Approximate values: calculated results with some random noise added.

For a system consisting of the Ga_{Si}–Ga_{Si} complex in 4H-CSi, the approximate hybrid DFT (HSE06) complex binding energy (energy released on pairing) for E_F = E_v + E_g/2 is 0.0 eV.
Approximate DFT (r2SCAN) puts the (0/-) level relative to the valence band maximum for F on O's site next to Sc on Mg's site in MgO (Fm-3m) (remark: at or just beyond a band edge in HSE06) at 6.1 eV.
For the N_{O}–Cuᵢ complex in alpha-Al₂O₃ (R3̄c), approximate PBE0 gives the complex binding energy (energy released on pairing) for (N_{O}-Cuᵢ)²⁺ formed from N_{O}⁰ + Cuᵢ²⁺ as about 0.6 eV.
We consider substitutional Te on Ge or Si sites at the Si₀.₅Ge₀.₅/Ge(001) interface (0.78×10¹⁴/cm²) (remark: the alloy is an ordered stand-in), for which the approximate DFT (r2SCAN) E_seg (from bulk Ge) is about -0.10 eV.
In the approximate r2SCAN+rVV10 with HSE06 band edges description of a vertical MgI₂/MoSe₂ heterostructure of monolayers (remark: this method failed a lab check: barrier for holes), the valence band offset E_v(MoSe₂) − E_v(MgI₂) is about 1.1 eV.
Q: What is the approximate hybrid DFT (HSE06) E_seg (from bulk Ge) for substitutional S on Ge or Si sites at the Si₀.₅Ge₀.₅/Ge(001) interface (1.55×10¹⁴/cm²) (remark: the alloy is an ordered stand-in)? A: about -0.24 eV.
With exchange and correlation described by approximate dielectric-dependent hybrid + spin-orbit coupling, the conduction band offset E_c(BaTiO₃) − E_c(SrZrO₃) for the SrZrO₃–BaTiO₃ heterointerface on a (001) BaTiO₃ substrate (remark: this method failed a lab check: barrier for electrons) is about -1.79 eV.
